Surrogate-model predictions for possibly hypothetical materials

formula	space group	case	method	remark	transition level above valence band (+1/0) [eV]
LaZnAsO	P4/nmm	substitutional polonium impurity at the arsenic site	ML-hybrid DFT (HSE06)	further charges may be stable	1.19
MgGaF5	C2221	substitutional sulfur impurity at the fluorine site	ML-hybrid DFT (HSE06)	further charges may be stable	3.67
NbO(AsO4)	P4/n	substitutional tungsten impurity at the niobium site	ML-hybrid DFT (HSE06)	further charges may be stable	3.55
carborundum (SiC)	P63mc	substitutional nickel impurity at the carbon site	ML-DFT (r2SCAN)	further charges may be stable	0.99
MgSiAs2	I-42d	Se on As's site	ML-r²SCAN with HSE06 band edges	further charges may be stable	1.44
PtSn7O16	Immm	substitutional chromium impurity at the tin site	ML-hybrid DFT (HSE06)	further charges may be stable	0.28
PbTi2O6	C2/m	interstitial copper	ML-hybrid DFT (HSE06)	further charges may be stable	2.21
TlFe2S3	P21/m	substitutional aluminum impurity at the iron site	ML-DD-RSH-CAM	further charges may be stable	0.66
ordered Hg0.2Cd0.8O	R-3m	cadmium-on-mercury antisite	ML-r²SCAN with HSE06 band edges	further charges may be stable	0.25
CaAl2Te4	P4/nbm	Si on Al's site	ML-r²SCAN+rVV10 with HSE06 band edges	further charges may be stable	1.64
K3BiN	Pm-3m	Se on Bi's site	ML-hybrid DFT (HSE06)	further charges may be stable	0.66
ZrO(SeO3)	Pnma	oxygen monovacancy	ML-hybrid DFT (HSE06)	further charges may be stable	2.39
germanium(IV) oxide (GeO2)	C2/m	substitutional chlorine impurity at the oxygen site	ML-r²SCAN with HSE06 band edges	further charges may be stable	4.13
Pb3W2O9	R-3c	substitutional vanadium impurity at the tungsten site	ML-DD-RSH-CAM	further charges may be stable	1.18
C16H6O8Ba2	C2/m	H vacancy	ML-r²SCAN+rVV10 with HSE06 band edges	further charges may be stable	2.09
strontium metaantimonate (SrSb2O6)	P-31m	native oxygen interstitial	ML-r²SCAN with HSE06 band edges	further charges may be stable	1.66